Estimated by a model fitted to DFT

crystal & symmetry & case & theory & remark & result \\
\hline
monoclinic ZrO$_2$ & P2$_1$/c & migration of the $\mathrm{Al_{Zr}}$–$\mathrm{V_{Zr}}$ pair, q=-5 & estimated HSE06 & - & migration barrier 2.3 eV \\
3C-SiC & F$\bar{4}$3m & ($\mathrm{Hf_{Si}}$ + $\mathrm{Sr_{Si}}$) complex & ML-predicted HSE06 & shallow levels aren't counted & double acceptor level (-1/-2) above E$_v$ 1.4 eV \\
wurtzite GaN & P63mc & C on Ga's site next to W on Ga's site & ML-predicted HSE06 & - & E$_{bind}$ (positive if bound) for neutral pair from neutral constituents 1.04 eV \\
monoclinic HfO$_2$ & - & ($\mathrm{In_{Hf}}$ + $\mathrm{N_{i}}$) complex & ML-predicted HSE06 & - & E$_{bind}$ (positive if bound) for $\mathrm{In_{Hf}}^{0}$ + $\mathrm{N_{i}}^{+3}$ ⇌ ($\mathrm{In_{Hf}}$–$\mathrm{N_{i}}$)$^{+3}$ 0.9 eV \\
α-Al$_2$O$_3$ & - & ($\mathrm{Hf_{Al}}$ + $\mathrm{Ni_{i}}$) complex & ML-predicted HSE06 & - & E$_{bind}$ (positive if bound) for neutral pair from neutral constituents 1.04 eV \\
w-AlN & - & ($\mathrm{Mn_{Al}}$ + $\mathrm{N_{i}}$) complex & estimated HSE06 & - & E$_{bind}$ (positive if bound) for E$_F$ at midgap 1.14 eV \\